Machine-learning estimates, not calculations

{"compound": "TaSi2(10-10) grown on NaCl(100)", "method": "ML-predicted r2SCAN+rVV10", "remark": "this method failed a lab check: work of separation", "work per unit area to separate the interface into two free surfaces [J m⁻²]": 0.67}
{"compound": "Fm-3m K2S(110) on P-31m PbSb2O6(10-11)", "method": "ML-predicted r2SCAN+rVV10", "work per unit area to separate the interface into two free surfaces [J m⁻²]": 1.2}
{"compound": "R-3m KNdTe2(10-11) on Immm Rb2PtS2(011)", "method": "ML-predicted r2SCAN+rVV10", "work per unit area to separate the interface into two free surfaces [J m⁻²]": 0.33}
{"compound": "LaRh2(111) grown on Mg(0001)", "method": "ML-predicted r2SCAN+rVV10", "work per unit area to separate the interface into two free surfaces [J m⁻²]": 2.03}
{"compound": "Rb2Se3(010) grown on Cu3NbS4(110)", "method": "ML-predicted r2SCAN+rVV10", "work per unit area to separate the interface into two free surfaces [J m⁻²]": 0.68}
{"compound": "Pbam Ti9Se2(010) on Fd-3m YIr2(100)", "method": "ML-predicted r2SCAN+rVV10", "work per unit area to separate the interface into two free surfaces [J m⁻²]": 3.1}
{"compound": "Mo(100) grown on Pt2Ge(10-11)", "method": "ML-predicted r2SCAN+rVV10", "work per unit area to separate the interface into two free surfaces [J m⁻²]": 4.45}
{"compound": "P63/mmc Ru(0001) on Cmcm CaSO4(100)", "method": "ML-predicted r2SCAN+rVV10", "remark": "this method failed a lab check: work of separation", "work per unit area to separate the interface into two free surfaces [J m⁻²]": 0.59}
{"compound": "Rh(110) grown on ZrSi2(021)", "method": "ML-predicted r2SCAN+rVV10", "work per unit area to separate the interface into two free surfaces [J m⁻²]": 4.81}
{"compound": "I4/mmm Ba2ZnN2(101) on P-3m1 HfS2(0001)", "method": "ML-predicted r2SCAN+rVV10", "work per unit area to separate the interface into two free surfaces [J m⁻²]": 0.66}
{"compound": "TbAs(100) grown on ThNi2(0001)", "method": "ML-predicted r2SCAN+rVV10", "work per unit area to separate the interface into two free surfaces [J m⁻²]": 2.51}
{"compound": "Na(110) on Ca-ended CaSnO3(010) (orthorhombic perovskite structure)", "method": "ML-predicted r2SCAN+rVV10", "remark": "this method failed a lab check: a work of adhesion's change between two substrates", "reversible work per unit area to separate the interface into two free surfaces [J m⁻²]": 0.68}